Estimated by a model fitted to DFT

Compound; Space group; Case; Method; Complex binding energy (Ta_{Hf}^-1 + W_{Hf}^-1 + e⁻ ⇌ (Ta_{Hf}-W_{Hf})^-3, energy released on pairing) [eV]
monoclinic HfO2; P21/c; Ta on Hf's site next to W on Hf's site; surrogate hybrid DFT (HSE06); 0.18